Predictions of a model fitted to DFT for real and hypothetical materials:

compound, space group, method, mh* (DOS) [mₑ]
Mo7Se20, #143, ML-r²SCAN+rVV10, 4.8